Hf<sub>6</sub>Zr<sub>3</sub>Sc<sub>2</sub>Al<sub>4</sub>N<sub>3</sub> (#213) was studied in ML-r2SCAN meta-GGA, where its shear elastic modulus equals 90 GPa.